non-crystalline As₂₅Sb₁₉Te₃₇Se₁₉ was studied in ML-r2SCAN with HSE06's shift (remark: a learned potential made the glass; this method failed a lab check), where its predicted optical band gap Eg from the Tauc plot equals 0.83 eV.
Within ML-r2SCAN with HSE06's shift, non-crystalline Ge₁₈Te₆₁S₂₁ (remark: a learned potential made the glass; this method failed a lab check) is found to have a predicted optical band gap Eg from the Tauc plot of 0.74 eV.